Surrogate-model predictions

1. copper gallium sulfide (110) grown on calcium pyroniobate (110): surrogate r2SCAN+rVV10 work of separation 0.7 J/m²
2. diplatinum silicide (101) grown on rhombohedral indium monoselenide (0001): surrogate r2SCAN+rVV10 (remark: this method failed a lab check: work of separation) work of separation 0.97 J/m²
3. FeAl6 (100) grown on YNiSb (110): surrogate r2SCAN+rVV10 (remark: this method failed a lab check: work of separation) work of separation 2.25 J/m²
4. NbAu2 (10-11) grown on silver hexafluoroantimonate (110): surrogate r2SCAN+rVV10 (remark: this method failed a lab check: work of separation) work of separation 1.39 J/m²
5. Ti3O (0001) grown on tantalum diarsenide (10-1): surrogate r2SCAN+rVV10 work of separation 3.3 J/m²
6. Ti3AlN (110) grown on Ti8C5 (01-12): surrogate r2SCAN+rVV10 work of separation 3.93 J/m²
7. CoPt (100) grown on magnesium bromide (0001): surrogate r2SCAN+rVV10 (remark: this method failed a lab check: work of separation) work of separation 0.4 J/m²
8. I-42d CdSiAs2(110) on P4/mmm K2PtCl4(111): surrogate r2SCAN+rVV10 work of separation 0.29 J/m²
9. VNi3 (001) grown on Cu6Sn5 (001): surrogate r2SCAN+rVV10 work of separation 3.12 J/m²
10. titanium nitride (001)/Re-terminated rhenium diboride-type rhenium diboride (0001) stack: surrogate r2SCAN+rVV10 (remark: this method has passed no lab check, and failed one on pairs that react) work of separation 2.96 J/m²
11. Ir4Si5 (100) grown on Y4C5 (100): surrogate r2SCAN+rVV10 work of separation 2.49 J/m²
12. chromium nitride (100) grown on lanthanum fluoride selenide (10-10): surrogate r2SCAN+rVV10 work of separation 1.01 J/m²
13. BaTiSi3O9 (0001) grown on cubic carbon (111): surrogate r2SCAN+rVV10 work of separation 2.6 J/m²
14. titanium monoselenide (10-10) grown on tantalum disulfide (0001): surrogate r2SCAN+rVV10 work of separation 0.4 J/m²
15. lanthanum tristannide (110) grown on Ti5Se4 (110): surrogate r2SCAN+rVV10 work of separation 0.92 J/m²
16. zinc hexafluorostannate (01-12) grown on ferroelectric orthorhombic hafnium oxide (210): surrogate r2SCAN+rVV10 work of separation 1.28 J/m²
17. magnesium aluminate (110) grown on NaHoS2 (10-14): surrogate r2SCAN+rVV10 work of separation 1.01 J/m²
18. chromium (110)/Si-terminated X1 oxyorthosilicate-type lanthanum oxyorthosilicate (010) stack: surrogate r2SCAN+rVV10 (remark: this method failed a lab check: a work of adhesion's change between two substrates) work of separation 1.16 J/m²
19. P21/c MoO2(010) on Fm-3m SrCl2(111): surrogate r2SCAN+rVV10 (remark: this method failed a lab check: work of separation) work of separation 0.6 J/m²
20. cerium (001)/Ti-terminated aluminium diboride-type titanium diboride (0001) stack: surrogate r2SCAN+rVV10 (remark: this method has passed no lab check, and failed one on pairs that react) work of separation 3.04 J/m²
21. SrIn2P2 (0001) grown on sodium yttrium sulfide (0001): surrogate r2SCAN+rVV10 work of separation 0.42 J/m²
22. Cmc21 Bi2GeO5(100) on Pnma Sb2S3(100): surrogate r2SCAN+rVV10 work of separation 0.31 J/m²
23. titanium ditelluride (0001) grown on red lead (100): surrogate r2SCAN+rVV10 (remark: this method failed a lab check: work of separation) work of separation 0.27 J/m²
24. titanium (10-10) grown on La2BiO2 (103): surrogate r2SCAN+rVV10 work of separation 2.31 J/m²